{"compound": "Ni2ZnPt", "space_group": "P4/mmm", "method": "ML-r2SCAN", "bulk modulus [GPa]": 199}